| formula | method | remark | n-type Schottky barrier height [eV] |
|---|---|---|---|
| RuZn3 deposited on β-Ga2O3(100) | ML-r2SCAN with HSE06 band edges | this method failed a lab check | 0.39 |